Approximate values: calculated results with some random noise added.

The approximate r2SCAN data give the segregation energy (from the interior of Si) for Al in place of Ge or Si at the interface of Si0.5Ge0.5 on Si(110) (0.6×10¹⁴ per cm²) (remark: the alloy is an ordered stand-in) as -0.31 eV.
The approximate HSE06 result for the segregation energy (from the interior of Si) of zinc substituted for germanium or silicon at the interface of Ge grown on Si(001) (2D concentration of 1.69×10¹⁴ atoms per cm²) is -0.84 eV.
Entry for interstitial fluorine at the interface of germanium grown on (110)-oriented silicon (2D concentration of 1.59×10¹⁴ atoms per cm²): approximate r2SCAN segregation energy (from the interior of Si) = about 0.0 eV.
Estimated segregation energy (from the interior of Al0.25Ga0.75As) for Mg substituting for Al or Ga at the Al₀.₂₅Ga₀.₇₅As/GaAs(001) interface (2D concentration of 1.56×10¹⁴ atoms per cm²) (approximate r2SCAN): -0.04 eV.
Within the approximate r2SCAN approximation, the segregation energy (from the interior of Ge) for P in place of Ge at the interface of GaAs on Ge(110) (1.46×10¹⁴ per cm²) takes the value about -0.11 eV.
With approximate r2SCAN, the segregation energy (from the interior of Si) for zinc substituted for germanium or silicon at the interface of Ge grown on Si(110) (2D concentration of 0.8×10¹⁴ atoms per cm²) is about -0.90 eV.
For the segregation energy (from the interior of GaAs) for Be substituting for Al or Ga at the AlAs/GaAs(001) interface (2D concentration of 1.56×10¹⁴ atoms per cm²), the approximate HSE06 value is about 0.05 eV.
For reference, the approximate HSE06 segregation energy (from the interior of Al0.25Ga0.75As) for interstitial Cu at the Al₀.₂₅Ga₀.₇₅As/GaAs(001) interface (2D concentration of 1.56×10¹⁴ atoms per cm²) is -0.01 eV.
Estimated segregation energy (from the interior of Si) for Bi in place of Ge or Si at the interface of Si on Si0.75Ge0.25(001) (1.66×10¹⁴ per cm²) (remark: the alloy is an ordered stand-in) (approximate HSE06): about 0.02 eV.
The value we adopt for the approximate r2SCAN segregation energy (from the interior of Si) of an interstitial Li atom at the GaP-on-Si(001) interface (2D concentration of 1.69×10¹⁴ atoms per cm²) is 0.0 eV.
Property: segregation energy (from the interior of Si0.5Ge0.5); system: Sn_Ge or Sn_Si at the Si₀.₅Ge₀.₅/Ge(001) heterointerface (2D concentration of 1.55×10¹⁴ atoms per cm²) (remark: the alloy is an ordered stand-in); approximate r2SCAN value: -0.03 eV.
For Sn substituting for Ge at the interface between GaAs and the Ge(110) substrate (2D concentration of 1.46×10¹⁴ atoms per cm²), approximate r2SCAN gives the segregation energy (from the interior of Ge) as -0.2 eV.
Method: approximate r2SCAN; property: segregation energy (from the interior of Ge); structure: zinc substituted for germanium or silicon at the interface of Ge grown on Si(001) (2D concentration of 0.84×10¹⁴ atoms per cm²); value: about 0.2 eV.
Approximate HSE06 | F as an interstitial at the interface of In0.5Al0.5As on In0.5Ga0.5As(001) (1.44×10¹⁴ per cm²) | segregation energy (from the interior of In0.5Al0.5As) | about -0.1 eV
Approximate HSE06 predicts the segregation energy (from the interior of GaN) for Mg substituting for Al or Ga at the AlN/GaN(0001) interface (2D concentration of 2.85×10¹⁴ atoms per cm²) to be about 0.0 eV.
Density functional theory with approximate r2SCAN puts the segregation energy (from the interior of Si0.5Ge0.5) for C_Ge or C_Si at the Si₀.₅Ge₀.₅/Si(110) interface (2D concentration of 0.6×10¹⁴ atoms per cm²) (remark: the alloy is an ordered stand-in) at about -0.2 eV.
Turning to substitutional B on the Ga site at the InAs/GaSb(001) interface (2D concentration of 1.33×10¹⁴ atoms per cm²), the approximate HSE06 segregation energy (from the interior of GaSb) amounts to -0.01 eV.
